Estimated by a model fitted to DFT

## film of rhombohedral MoS2 (0001) on rhombohedral In6WO12 (0001)
surrogate r2SCAN+rVV10 results
separation work: 0.38 J m-2

## P63/mmc Os(0001) on P6/mmm NbAu2(10-11)
surrogate r2SCAN+rVV10 results
separation work: 4.29 J m-2

## film of hexagonal Ti3Al (0001) on cubic Ti3InN (111)
surrogate r2SCAN+rVV10 results
separation work: 4.71 J m-2

## Pm-3m Cu3Au(111) on Pm-3m NdB6(111)
surrogate r2SCAN+rVV10 results
separation work: 1.93 J m-2

## film of trigonal SiTe2 (0001) on cubic CoAl (110)
surrogate r2SCAN+rVV10 results
separation work: 1.64 J m-2

## film of cubic V3Sb (111) on hexagonal Tm (10-11)
surrogate r2SCAN+rVV10 results
separation work: 3.15 J m-2

## interface between Sc (0001) and TaN-terminated ε-TaN-type TaN (11−21)
surrogate r2SCAN+rVV10 results
remark: this method has passed no lab check, and failed one on pairs that react
ideal work of separation (W_sep): 3.82 J m-2

## film of cubic Co2FeAl (100) on tetragonal NiF2 (110)
surrogate r2SCAN+rVV10 results
remark: this method failed a lab check: work of separation
separation work: 1 J m-2

## C2/m TiO(20-1) on Fm-3m Ar(110)
surrogate r2SCAN+rVV10 results
remark: this method failed a lab check: work of separation
separation work: 0.19 J m-2

## film of cubic TaN (100) on cubic ThSe (100)
surrogate r2SCAN+rVV10 results
separation work: 1.33 J m-2

## film of cubic TiW (111) [bcc (111)] on orthorhombic YSi (001)
surrogate r2SCAN+rVV10 results
separation work: 3.04 J m-2

## film of cubic Ir (100) on orthorhombic Na3AgO2 (110)
surrogate r2SCAN+rVV10 results
remark: this method failed a lab check: work of separation
separation work: 1.63 J m-2

## P6/mmm HfB2(10-11) on Cmce Ba5Sb4(100)
surrogate r2SCAN+rVV10 results
remark: this method failed a lab check: work of separation
separation work: 1.88 J m-2

## Pnma SrNbO3(100) on Cmce Ga(001)
surrogate r2SCAN+rVV10 results
separation work: 1.69 J m-2

## interface between Cd (0001) and RhSi (110)
surrogate r2SCAN+rVV10 results
remark: this method has passed no lab check, and failed one on pairs that react
ideal work of separation (W_sep): 1.56 J m-2

## Pm-3m YAg(110) on Pnma MoO3(100)
surrogate r2SCAN+rVV10 results
remark: this method failed a lab check: work of separation
separation work: 3.41 J m-2

## film of hexagonal TaB2 (0001) on monoclinic Pd7Se2 (10-1)
surrogate r2SCAN+rVV10 results
separation work: 4.57 J m-2

## film of cubic ScF3 (110) on monoclinic Ba3As14 (010)
surrogate r2SCAN+rVV10 results
separation work: 0.72 J m-2

## interface between W (110) and OsB2 (110)
surrogate r2SCAN+rVV10 results
remark: this method has passed no lab check, and failed one on pairs that react
ideal work of separation (W_sep): 5.23 J m-2

## interface between Ir (111) and AlF3 (11−20)
surrogate r2SCAN+rVV10 results
remark: this method failed a lab check: a work of adhesion's change between two substrates
ideal work of separation (W_sep): 0.3 J m-2

## I-42d AgAlTe2(101) on Pnma YF3(010)
surrogate r2SCAN+rVV10 results
separation work: 0.68 J m-2

## film of hexagonal YB2 (11-20) on orthorhombic YSi (001)
surrogate r2SCAN+rVV10 results
separation work: 2.18 J m-2

## film of cubic Ni (100) on orthorhombic TaVO5 (100)
surrogate r2SCAN+rVV10 results
remark: this method failed a lab check: work of separation
separation work: 0.76 J m-2

## film of hexagonal NiAs (10-10) on orthorhombic BeSiN2 (010)
surrogate r2SCAN+rVV10 results
remark: this method failed a lab check: work of separation
separation work: 1.26 J m-2

## film of monoclinic NbTe2 (20-1) on cubic Cu (100)
surrogate r2SCAN+rVV10 results
separation work: 1.34 J m-2

## film of orthorhombic Bi2GeO5 (100) on orthorhombic Bi2SiO5 (110)
surrogate r2SCAN+rVV10 results
separation work: 0.88 J m-2

## film of cubic Cu (100) on cubic Na2Se (110)
surrogate r2SCAN+rVV10 results
remark: this method failed a lab check: work of separation
separation work: 0.93 J m-2

## film of orthorhombic Ti9Se2 (010) on orthorhombic PdSi (101)
surrogate r2SCAN+rVV10 results
separation work: 2.33 J m-2

## film of orthorhombic BiGaO3 (100) on orthorhombic CdP2 (010)
surrogate r2SCAN+rVV10 results
separation work: 0.67 J m-2

## La(001) on IrO2(101) (rutile structure)
surrogate r2SCAN+rVV10 results
remark: this method has passed no lab check, and failed one on pairs that react
ideal work of separation (W_sep): 4.96 J m-2

## film of cubic KI (100) on rhombohedral BaSiF6 (10-10)
surrogate r2SCAN+rVV10 results
separation work: 0.27 J m-2

## interface between Rh (001) and Ti-terminated Ti2AlC (0001)
surrogate r2SCAN+rVV10 results
remark: this method has passed no lab check, and failed one on pairs that react
ideal work of separation (W_sep): 6.51 J m-2